According to ML-r²SCAN+rVV10, BaHfIn3Rh5 (space group No. 139) has a plasma frequency of 3.36 eV. According to ML-r2SCAN meta-GGA, SrLiRe4Bi16 (space group P2/c) has a predicted band gap of 0.00 eV. According to ML-HSE06 hybrid DFT, a-Sb13Te80Se7 (at.%) (remark: a learned potential made the glass) has a predicted gap without tail states of 1.10 eV. At the ML-r2SCAN meta-GGA level, BiSe2F (space group No. 12) shows a hole mass of 0.48 m_e. At the ML-r2SCAN meta-GGA level, the (001) facet of Mg5Sc5Fe2Mo3 (space group No. 129) shows a work function of 3.35 eV. According to ML-r²SCAN with HSE06 band edges, Cl on S's site in TmSO4F (space group C2/m) (remark: further charges may be stable; 4f levels left out) has a transition level above valence band (0/-1) of 3.99 eV. According to ML-r²SCAN with HSE06 band edges, V_{As} in ordered CdSiAs0.5P1.5 (space group No. 5) (remark: further charges may be stable) has a transition level above valence band (+1/0) of 0.63 eV. According to ML-HSE06 hybrid DFT, HfTiWO7 (space group Cmcm) has a predicted band gap of 3.39 eV. At the ML-HSE06 hybrid DFT level, a-(GeO2)0.765(Y2O3)0.185(Al2O3)0.049 (remark: a learned potential made the glass) shows a predicted gap with tail states of 4.83 eV. According to ML-r2SCAN meta-GGA, CrMn2N6 (space group No. 71) has a plasma frequency of 2.39 eV. At the ML-r2SCAN meta-GGA level, the (110) facet of HfGe2O6 (space group No. 136) shows an ionization energy of 7.95 eV. At the ML-r2SCAN meta-GGA level, a-(Al2O3)0.459(Ta2O5)0.376(SiO2)0.165 (remark: a learned potential made the glass) shows a predicted gap with tail states of 3.80 eV. According to ML-r2SCAN meta-GGA, the (14-50) surface of Ti6CrRu7 (space group R-3) has a work function of 4.30 eV. At the ML-r²SCAN+rVV10 with HSE06 band edges level, 1L-MoTe2 contacted by Au(111) (remark: this method failed a lab check) shows an electron barrier of 0.62 eV. According to ML-r²SCAN+rVV10 with HSE06 band edges, H_{i} in CaMgS2 (space group No. 166) (under the most favorable growth conditions for the defect) (remark: further charges may be stable) has a formation energy with Fermi level in mid gap of 2.07 eV. At the ML-r2SCAN meta-GGA level, Sc10TiIn4CuNi3 (space group No. 12) shows a plasma frequency of 1.69 eV. According to ML-r2SCAN meta-GGA, the (101) surface of Fe6TeS12 (space group P-1) has an ionization energy of 5.24 eV. At the ML-r²SCAN+rVV10 level, ordered Al0.5Ga0.5ZnAgTe3 (space group No. 1) shows a predicted band gap of 1.31 eV. According to ML-r²SCAN+rVV10 with HSE06 band edges, Au(111) [Fm-3m] on AgInTe2(110) [I-42d] (remark: this method failed a lab check) has an electron barrier of 0.19 eV. At the ML-r2SCAN meta-GGA level, Co4RhIr (space group No. 12) shows a predicted band gap of 0.00 eV. According to ML-r2SCAN meta-GGA, ScRh12B6 (space group No. 18) has a shear modulus of 81 GPa. At the ML-r2SCAN meta-GGA level, the (011) facet of Pr2TmAl3O9 (space group No. 2) (remark: 4f levels left out) shows an ionization energy of 6.41 eV. According to ML-r²SCAN+rVV10, the (121) facet of Na2CdS2 (space group No. 72) has a surface energy of 0.49 J/m². At the ML-r2SCAN meta-GGA level, a-Si0.65Mg0.28Ti0.07O0.95N0.51 (remark: a learned potential made the glass) shows a formation energy of -2.23 eV/atom.